Surrogate-model predictions for materials that may not exist (not simulated directly):

- interface of Al$_{0.3125}$In$_{0.6875}$P with Ga$_{0.0625}$In$_{0.9375}$As, pseudomorphic on InP(001): ML-HSE06 with spin–orbit coupling (remark: this method failed a lab check) valence band offset ΔE$_{v}$ (positive if lower in In$_{0.9375}$Ga$_{0.0625}$As) -0.61 eV
- monoclinic Na1 O2 Ta1 in C2/m, no. 12, at 300 kelvin: ML-r2SCAN+U lattice thermal conductivity without isotope scattering 22.2 W/(m·K)